Machine-learning estimates, not calculations

Calculations on the Te_S-Y_W pair in bulk 2H-WS2 with ML-HSE06 yield a binding energy for E_F pinned at the conduction band's bottom of 0.07 eV.
With ML-HSE06, we obtain for the nearest-neighbour pair of La substituting for Si and Zr occupying one Si site in β-Si3N4 a binding energy for all-neutral constituents of 0.36 eV.
Calculations on the As_O-Fe_La pair in hexagonal La2O3 with ML-HSE06 yield a binding energy of the +5 complex of 1.56 eV.
Calculations on Li in place of one Zr atom paired with a Cu atom at an interstitial site in monoclinic ZrO2 with ML-HSE06 yield a binding energy with the Fermi level at mid-gap of 2.32 eV.
With estimated HSE06, we obtain for Cl at an interstitial site in the first coordination shell of the O interstitial in C (Fd-3m) a fixed-charge binding energy (q = +1) of 2.16 eV.
With estimated HSE06, we obtain for the Ag_Al-Fe_i pair in rhombohedral LaAlO3 a charge-neutral pair binding energy of 5 eV.
With ML-predicted HSE06, we obtain for Mn on Hf's site next to Re on Zr's site in Hf0.5Zr0.5O2 in hafnia's polar orthorhombic form, with Hf and Zr in alternate (001) planes an energy gain upon Mn_Hf(+1) + Re_Zr(+3) → Mn_Hf–Re_Zr(+4) of -0.18 eV.
With ML-predicted HSE06, we obtain for the Hf_Sc-Nb_Sc complex in bixbyite Sc2O3 a pair binding energy at total charge -1 of 0.5 eV.
With ML-HSE06, we obtain for the Li interstitial next to substitutional Pd on the C site in 4H-SiC (P63mc) a pair binding energy at total charge -1 of 1.85 eV.
Calculations on In on Ga's site next to interstitial H in zinc-blende GaP (F-43m) with ML-HSE06 yield a fixed-charge binding energy (q = -1) of 0.09 eV.
With surrogate HSE06, we obtain for an O_N substitution paired with S at a N site in orthorhombic Si2N2O a binding energy when E_F lies at the conduction band's bottom of -0.21 eV.
With estimated HSE06, we obtain for Cl on N's site next to interstitial H in wurtzite AlN an association energy for Cl_N(+2) + H_i(+1) → Cl_N–H_i(+3) of -0.85 eV.
With estimated HSE06, we obtain for interstitial Mn beside Mg replacing a Hf atom in m-HfO2 a binding energy (positive if they attract) (Mg_Hf(-2) + Mn_i(-1) → Mg_Hf–Mn_i(-3)) of 0.04 eV.
With surrogate HSE06, we obtain for In on the Sr sublattice directly beside the B_Sr substitutional defect in tetragonal SrTiO3 a binding energy at E_F = the host's own trapped hole's level of 0.12 eV.
Calculations on substitutional Se on the O sublattice beside F replacing an O atom in anatase TiO2 with estimated HSE06 yield an association energy for F_O(+1) + Se_O(+4) → F_O–Se_O(+5) of -0.19 eV.
With surrogate HSE06, we obtain for As on Ga's site next to Cl on As's site in zinc-blende GaAs a pair binding energy (As_Ga(0) + Cl_As(0) → As_Ga–Cl_As(0)) of 1.48 eV.
With ML-estimated HSE06, we obtain for In at a W site next to the W vacancy in bulk 2H-WSe2 a binding energy (positive if they attract) (between neutral defects) of 1.24 eV.
With estimated HSE06, we obtain for the C_i-H_i complex in alpha-Al2O3 (R-3c) a neutral binding energy of 3.13 eV.
Calculations on C on Si's site next to Pd on Si's site in SiGe, ordered as zinc blende (the real alloy is random) with ML-predicted HSE06 yield an energy released by the reaction C_Si(0) + Pd_Si(0) → C_Si–Pd_Si(0) of 0.22 eV.
With ML-HSE06, we obtain for the 1NN complex of a single Nb atom replacing Ga with one Be atom in place of a host Ga atom in β-Ga2O3 a neutral complex dissociation energy of 3.01 eV.
With surrogate HSE06, we obtain for Cl occupying one N site as a nearest neighbour of Li on the Ga sublattice in wurtzite GaN a binding energy (positive if they attract) (Fermi level at the conduction band's bottom) of 2.63 eV.
With surrogate HSE06, we obtain for Sc substituting for Zn next to a Fe atom at an interstitial site in ZnTe (F-43m) a binding energy (positive if they attract) (Sc_Zn(+1) + Fe_i(0) → Sc_Zn–Fe_i(+1)) of 0.22 eV.
Calculations on a Cr atom at an interstitial site beside F in place of one As atom in In0.5Ga0.5As, with In and Ga in alternate (001) planes (the real alloy is mostly random) with surrogate HSE06 yield a binding energy for E_F pinned at the conduction band's bottom of 0.82 eV.
With ML-estimated HSE06, we obtain for the 1NN complex of one Ga atom in place of a host Zn atom with substitutional Zr on the Zn site in wurtzite ZnO a fixed-charge binding energy (q = +3) of -0.87 eV.
Calculations on the F-on-O substitution adjacent to Sb on the Zn sublattice in InGaZnO4 (P2/m) (an ordered alloy) with surrogate HSE06 yield a binding energy (positive if they attract) (F_O(+1) + Sb_Zn(+1) + 2 e⁻ → F_O–Sb_Zn(0)) of 0.01 eV.
With ML-predicted HSE06, we obtain for the first-neighbour pair formed by Na at an interstitial site and S at a site normally held by Si in silicon a fixed-charge binding energy (q = +1) of 0.68 eV.
Calculations on Zn on Y's site next to interstitial vanadium (V, which isn't a vacancy) in cubic Y2O3 (Ia-3) with ML-HSE06 yield a binding energy (positive if they attract) (Zn_Y(-1) + vanadium_i(0) → Zn_Y–vanadium_i(-1)) of 1.2 eV.
With estimated HSE06, we obtain for the first-neighbour pair formed by the Sc-on-Hf substitution and substitutional Na on the Si site in HfSiO4 (I41/amd) a binding energy of the +1 complex of 1.13 eV.
With surrogate HSE06, we obtain for the Nb_In-Zn_In pair in bixbyite In2O3 a binding energy (positive if they attract) (Nb_In(+2) + Zn_In(0) → Nb_In–Zn_In(+2)) of 0.38 eV.
With ML-predicted HSE06, we obtain for the Cd_In-Ge_In pair in ZB InP a neutral binding energy of 1.67 eV.
With ML-predicted HSE06, we obtain for the Be_Sn-Y_Sn pair in rutile SnO2 a fixed-charge binding energy (q = -2) of 0.39 eV.
With surrogate HSE06, we obtain for the P-on-B substitution adjacent to Ge at a site normally held by B in zinc-blende BAs a binding energy (positive if they attract) (Ge_B(+1) + P_B(0) → Ge_B–P_B(+1)) of 0.08 eV.